Output of a DFT surrogate for materials that may not exist (not first-principles results):

Within ML-r2SCAN+rVV10 with HSE06 band edges, monoclinic As2Te3(100) with a tetragonal BaAu2O4(100) overlayer is found to have a conduction-band edge of BaAu2O4 above that of As2Te3 of 0.77 eV. Within ML-r2SCAN+rVV10 with HSE06 band edges, α-Mg3Sb2(0001) with a rock-salt MgO(100) overlayer is found to have a conduction-band edge of MgO above that of Mg3Sb2 of 2.32 eV. spinel Mg2GeO4(110) with a cubic ScF3(110) overlayer was studied in ML-r2SCAN+rVV10 with HSE06 band edges, where its conduction-band edge of ScF3 above that of Mg2GeO4 equals 1.01 eV. Within ML-r2SCAN+rVV10 with HSE06 band edges, rhombohedral YOF(0001) with a CsCl-type TlCl(100) overlayer is found to have a conduction-band edge of TlCl above that of YOF of -2.44 eV. Within ML-r2SCAN+rVV10 with HSE06 band edges, I-4 ZnAl2Te4(100) on C2/m In2Ge2O7(111) is found to have a conduction-band edge of ZnAl2Te4 above that of In2Ge2O7 of 0.27 eV. Within ML-r2SCAN+rVV10 with HSE06 band edges, rhombohedral NaHoS2(0001) with a hexagonal InN(0001)A overlayer (remark: 4f levels left out) is found to have a conduction-band edge of InN above that of NaHoS2 of -1.81 eV. P-421m BaTe3(100) on C2221 Y3TaO7(100) was studied in ML-r2SCAN+rVV10 with HSE06 band edges, where its conduction-band edge of BaTe3 above that of Y3TaO7 equals -1.86 eV. cubic CuCl(110) with a cubic AlP(100) overlayer was studied in ML-r2SCAN+rVV10 with HSE06 band edges, where its conduction-band edge of AlP above that of CuCl equals -0.40 eV. Within ML-r2SCAN+rVV10 with HSE06 band edges, monoclinic ZnAs2(010) with a trigonal Si3N4(10-10) overlayer is found to have a conduction-band edge of Si3N4 above that of ZnAs2 of 3.48 eV. Within ML-r2SCAN+rVV10 with HSE06 band edges, Pnma BaSi2O5(100) on P63mc BeO(0001)A is found to have a conduction-band edge of BaSi2O5 above that of BeO of -3.06 eV. 1:2 ordered perovskite Ba3MgNb2O9(01-11) with a cubic KCl(100) overlayer was studied in ML-r2SCAN+rVV10 with HSE06 band edges, where its conduction-band edge of KCl above that of Ba3MgNb2O9 equals 1.94 eV. orthorhombic Sb2S3(100) with a cubic SrS(100) overlayer was studied in ML-r2SCAN+rVV10 with HSE06 band edges, where its conduction-band edge of SrS above that of Sb2S3 equals 1.81 eV. triclinic Nb2Se9(001) with a cubic NaBr(100) overlayer was studied in ML-r2SCAN+rVV10 with HSE06 band edges, where its conduction-band edge of NaBr above that of Nb2Se9 equals 2.64 eV. rhombohedral Sr3P2O8(01-12) with a cubic InAs(110) overlayer, coincidence cell 2 was studied in ML-r2SCAN+rVV10 with HSE06 band edges, where its conduction-band edge of InAs above that of Sr3P2O8 equals -4.03 eV. SiC(110) [F-43m] with a tetragonal CaHI(001) overlayer was studied in ML-r2SCAN+rVV10 with HSE06 band edges, where its conduction-band edge of CaHI above that of SiC equals 1.27 eV. I4/mcm BaTe2(101) on Pmn21 Cu2CdSiSe4(110), fit 2 was studied in ML-r2SCAN+rVV10 with HSE06 band edges, where its conduction-band edge of BaTe2 above that of Cu2CdSiSe4 equals 0.05 eV.